Rough figures, taken from calculations and perturbed at random.

For the valence offset (film less substrate) for rhombohedral SrZrN₂(101̄4)/orthorhombic Ag₂GeS₃(100), the approximate r2SCAN+rVV10 with HSE06 band edges value is about 0.7 eV.
In the case of the S_C–V_C pair in cubic diamond (carbon), the binding energy (positive if they attract) (between neutral defects) from approximate HSE06 hybrid DFT is 11.00 eV.
Turning to Zr migration by the vacancy mechanism in Ga2O3 (C2/m, β-phase, on Ga's site, paired with a vacancy of Ga, charge -2) (remark: r2SCAN's barrier changed by -0.36 eV from the smaller supercell to the larger, so it may not be converged in the cell's size), the approximate HSE06 hybrid DFT top of the highest hop in which the guest moves amounts to about 1.94 eV.
We report the approximate r2SCAN (VASP, unrelaxed) segregation energy from the bulk for the Al-on-Si substitution with 2 Ti and 4 Si neighbours in the film of the a-Ti₀.₅₀Si₀.₅₀-on-Si contact (site 1, sample 6) as about -1.01 eV.
The approximate r2SCAN meta-GGA value of the transition level above valence band (+3/+2) for the N_O–Sr_Hf pair in HfO₂ (hafnium oxide) (Pca2₁) (remark: the host may rearrange around N_O–Sr_Hf(+3)) is -0.01 eV.
Approximate r2SCAN meta-GGA segregation energy (from the interior of Ge) for selenium replacing germanium or silicon at the interface of Si₀.₅Ge₀.₅ grown on (001)-oriented germanium (sheet concentration of 0.78×10¹⁴ atoms/cm²) (remark: the alloy is an ordered stand-in): about -0.1 eV.
For a system consisting of Ga for Si in the film (site 10, with 7 Ni and 2 Si as neighbours) at a contact of amorphous Ni0.50Si0.50 on Si, sample 3, the approximate r2SCAN (VASP, relaxed) segregation energy from the bulk is -0.72 eV.
